Surrogate-model predictions

{"compound": "Pm-3m Ti3AlN(100) on P21/c Ag2SiS3(001)", "method": "surrogate r2SCAN+rVV10", "remark": "this method failed a lab check: work of separation", "ideal work of separation [J m-2]": 1.58}
{"compound": "Cmc21 MoP2(111) on I41md NbP(103)", "method": "surrogate r2SCAN+rVV10", "ideal work of separation [J m-2]": 2.01}
{"compound": "WC-type ZrTe(10-11) on a B2 TiTc(110) substrate", "method": "surrogate r2SCAN+rVV10", "ideal work of separation [J m-2]": 3.05}
{"compound": "cubic HfW2(100) on a cubic BaF2(111) substrate", "method": "surrogate r2SCAN+rVV10", "remark": "this method failed a lab check: work of separation", "ideal work of separation [J m-2]": 1.16}